# Estimates from a network trained on simulations for possibly hypothetical materials (not first-principles results)

| Crystal | Symmetry | Case | Functional | Remark | Result |
|---|---|---|---|---|---|
| SbBr3 | R-3c | (12-32) surface | an ML model of the study of adsorption in HSE06+D4 (starting from r2SCAN+rVV10's structures) | - | energy of adsorption of CO from the D4-corrected HSE06 hybrid functional -0.21 eV |
| film of MgEr on c-BN(001) | - | - | ML-r2SCAN with HSE06 band edges | this method failed a lab check; 4f levels left out | Schottky barrier to the conduction band 3.27 eV |
| MgZn2O3 | Imm2 | substitutional praseodymium impurity at the zinc site (Pr_Zn) | ML-r2SCAN with HSE06 band edges | further charges may be stable; 4f levels left out | (+/0) CTL above the VBM 3.17 eV |
| Y6C2I7 | C2/m | (001) surface | ML-r2SCAN+rVV10 | - | electron work function 3.64 eV |